# A fitted model's guesses for possibly hypothetical materials

TiN(001) bonded to LaGaO₃(120)
functional: ML-r²SCAN+rVV10
remark: this method failed a lab check
work of separation: 1.2 J/m²

trigonal Ge₂As₂Te₅(0001) on an orthorhombic InPO₄(010) substrate
functional: ML-r²SCAN+rVV10 with HSE06 band edges
VBO (Ge₂As₂Te₅ relative to InPO₄): 3.9 eV

tetragonal Bi₂O₂Te(112) on a cubic ScNiSb(110) substrate
functional: ML-r²SCAN+rVV10 with HSE06 band edges
VBO (Bi₂O₂Te relative to ScNiSb): -0.7 eV

KNaGdYO₄ (P1̄, No. 2)
functional: ML-r2SCAN meta-GGA
hole eff. mass: 5 m_0